Neither calculated nor measured, every value below is a machine-learned model's estimate of what the named method would find. Some random noise has been added.

The table lists the surrogate r2SCAN+rVV10 work of separation after relaxation for the Rh(111)-on-δ-MoN-type MoN(10-11) interface carrying 14.0 atoms of S per square nanometre (remark: this method has passed no lab check, and failed one on pairs that react) as 2.52 J/m².
With the surrogate r2SCAN+rVV10 functional, the relaxed separation work for an overlayer of Cd(0001) on ZrO2(111) (baddeleyite structure) with Mg at 1 monolayer coverage at the buried interface (remark: this method failed a lab check: a work of adhesion's change between two substrates) works out to 1.2 J/m2.
Question: For the nearest-neighbour pair of a single H atom replacing Mo and the Fe adatom in monolayer MoTe2, what is the binding energy (neutral pair relative to its separate neutral parts, positive if bound) in surrogate HSE06? Answer: 2.7 eV.
Turning to the NiB/Si(110) heterointerface hosting Zn on a host lattice site (remark: an idealized interface), the surrogate r2SCAN interfacial segregation energy (energy at the preferred interface site, taking the semiconductor interior as zero) amounts to -1.6 eV.
Going by surrogate HSE06, the pairing energy (isolated neutral defects minus neutral pair, positive if bound) for substitutional Sc on the Zr site in the first coordination shell of Al occupying one Zr site in monoclinic ZrO2 should be 0.46 eV.
The surrogate HSE06 functional places the binding energy (neutral pair relative to its separate neutral parts, positive if bound) for one Fe atom in an interstitial position and Se substituting for O side by side in α-Al2O3 at -0.1 eV.
Result for the Cu(001)/SnO2(110) (rutile structure) interface after the addition of 4.7e14 N atoms per square centimetre (remark: this method failed a lab check: a work of adhesion's change between two substrates), surrogate r2SCAN+rVV10 level, relaxed work of separation (cost per unit area of detaching the film, with the impurity on the more favourable face): 1.0 J/m².
Based on surrogate r2SCAN, the relaxed separation work (lower of the values for leaving the impurity on the film or on the substrate) for Rh(111) bonded to KTaO3(110) (cubic perovskite structure) with H at 8.9 atoms per nm² in between (remark: not checked against measurements) is estimated at 0.32 J/m2.
The value we adopt for the surrogate HSE06 neutral-pair binding energy of H substituting for Ge immediately neighbouring an extra Au atom between lattice sites in germanium is 3.1 eV.
We report the surrogate r2SCAN solute segregation energy (energy with the dopant at its preferred interface site less that with it in the semiconductor) for substitutional Be in the interfacial region of Au/Si(110) (remark: an idealized interface) as about -1.1 eV.
Result for a defect pair in silicon with the Ba-on-Si substitution next to Ni at a site normally held by Si, surrogate HSE06 level, defect-pair binding energy (all species neutral, positive for attraction): about 1.7 eV.
For an extra Al atom between lattice sites at the interface of AuCu on Si(001) (remark: an idealized interface), the segregation energy per dopant atom at the surrogate r2SCAN level of theory is about -2.5 eV.
The pair binding strength (energy by which the neutral pair lies below its separate neutral constituents) for the 1NN complex of the O_i defect with an interstitial B atom in CdTe, according to surrogate HSE06, is 4.2 eV.
In this work, the segregation energy (dopant energy at the best interface site minus that inside the semiconductor) for the Sb/Si(110) interface with interstitial Cu (remark: an idealized interface) at the surrogate r2SCAN level is about -0.9 eV.
